All results below come from a machine-learned surrogate that estimates what the named method would give; none is a calculation or measurement. Some random noise has been added.

With ML-HSE06, the defect-pair binding energy (all species neutral, positive for attraction) for a defect pair in SiGe, ordered as zinc blende (the real alloy is random) with the Sc interstitial next to a single Si vacancy is 3.0 eV.
Applied to Nb(110) bonded to rock salt-type LiF(110) with 3.0 Cl atoms per square nanometre in between (remark: this method failed a lab check: a work of adhesion's change between two substrates), ML-r2SCAN+rVV10 gives the work of separation (relaxed, with the impurity staying on whichever surface gives the lower energy) as 0.36 J/m2.
For the first-neighbour pair formed by an interstitial S atom and vanadium at a site normally held by N in orthorhombic Si2N2O, we find the ML-HSE06 neutral-pair binding energy to be 2.4 eV.
With exchange and correlation described by ML-HSE06, the neutral-pair binding energy (positive when the pair is more stable than its separate neutral parts) for the Sb-on-Zn substitution as a nearest neighbour of the Pd interstitial in wurtzite ZnO is 1.7 eV.
Next is a vacancy decorated with one Sn and three Se on adjacent substitutional sites in silicon, where ML-HSE06 puts the cluster binding energy (isolated neutral vacancy and dopants minus the neutral cluster) at about 8.7 eV.
For Zr substituting for Si immediately neighbouring the C monovacancy in 3C-SiC (remark: all defects neutral), we find the ML-HSE06 binding energy to be 1.9 eV.
The entry for a complex of the Pd-on-Ge substitution and the Au_i defect at nearest-neighbour separation in Ge (Fd-3m) records the ML-HSE06 neutral binding energy (referenced to the two isolated neutral defects, positive if pairing is favoured) as 1.09 eV.
Here the dopant segregation energy (best interface site relative to the semiconductor interior, negative if the interface is preferred) for a single N atom replacing Si placed at the CuS2-on-Si(110) interface (remark: an idealized interface) is given by ML-r2SCAN as -1.17 eV.
According to ML-HSE06, the neutral complex binding energy for a pair of adjacent defects in SiGe, ordered as zinc blende (the real alloy is random) comprising the B-on-Si substitution and substitutional Cr on the Ge site equals 0.22 eV.
We consider an interface between Mg (hcp) and Si(110) containing the As-on-Si substitution (remark: an idealized interface), for which the ML-r2SCAN interface segregation energy is about -1.0 eV.
What does ML-r2SCAN give for the interface segregation energy (referenced to the dopant inside the semiconductor, negative if the best interface site attracts it) of the MoSi2/Ge(001) heterointerface hosting the Fe interstitial (remark: an idealized interface)? about -2.90 eV.
If ML-r2SCAN is used for Yb3Ge5 on Ge(001) with an interstitial Co atom at the interface (remark: an idealized interface), the resulting minimum segregation energy (interface minus semiconductor interior, at the most favourable site) is -1.5 eV.
Checked the ML-HSE06 pair stabilization energy (energy saved by combining two neutral defects into a neutral complex) for a complex of the Hf-on-Si substitution and Ba occupying one Si site at nearest-neighbour separation in SiGe, ordered as zinc blende (the real alloy is random) and got 1.2 eV.
System: one F atom in an interstitial position next to substitutional Re on the Si site in silicon (remark: all defects neutral); functional: ML-HSE06; pairwise binding energy: about 0.9 eV.
In this work, the stepwise interstitial binding energy for an extra O atom between lattice sites bound to the vacancy-dopant cluster As2V in Ge (Fd-3m) (remark: all defects neutral) at the ML-HSE06 level is 1.74 eV.
For the 1NN complex of the Bi_O substitutional defect with Bi on the O sublattice in monoclinic HfO2, the defect binding energy (pair and separate parts all uncharged, positive means bound) at the ML-HSE06 level of theory is 1.1 eV.
